an ML model of a dielectric-dependent hybrid + spin-orbit coupling gives the Ag0.5K0.5NbO3/YScO3 heterojunction on a (001) SrTiO3 substrate (remark: this method failed a lab check) a conduction band offset (YScO3 relative to K0.5Ag0.5NbO3) of 3.71 eV.
ML-DFT (r2SCAN) gives the (101) face of orthorhombic tantalum oxyphosphate (Pnma) a surface energy of 1.05 J/m².
ML-DFT (r2SCAN) gives Co0.72P0.28 metallic glass (remark: a learned potential made the glass) a mass density ρm of 7.81 g/cm3.
ML-DFT (r2SCAN) predicts that Y12Cu6In (Im-3) has a predicted E_gap of 0.00 eV.
ML-r2SCAN+U gives FeOTe (Pmma) a Drude plasma frequency of 4.39 eV.
ML-DD-RSH-CAM predicts that a P vacancy defect in cubic P4Si3 (P-43m) (remark: further charges may be stable) has an E(1+/0) - E_VBM of 0.42 eV.
ML-r2SCAN+rVV10 gives CaTiO3 (Pm-3m) a K0 of 203 GPa.
ML-r2SCAN+rVV10 gives the (110) face of orthorhombic AlCsF5Li (Imma) an ionization potential (IP) of 7.90 eV.